Estimates for ideal, clean interfaces

With ML-estimated r2SCAN+rVV10, we obtain for a Ta2C(01-11)/CuBSe2(110) stack (remark: this method failed a lab check: work of separation) a work of separation of 2 J/m².

Calculations on Y(0001)/MgF2(110) (rutile type) with ML-estimated r2SCAN+rVV10 (remark: this method failed a lab check: a work of adhesion's change between two substrates) yield a work of separation of 1 J/m².